Predictions of a model fitted to DFT for known or invented materials (not calculations)

Tl₂SnSe₃ [Pnma] by ML-r2SCAN → estimated volume deformation potential of the minimum direct band gap 2.6 eV
CuAgH₂₆C₂₂N₅O₅ [C2/c] by ML-r2SCAN+rVV10 → estimated volume deformation potential of the minimum direct band gap 0.2 eV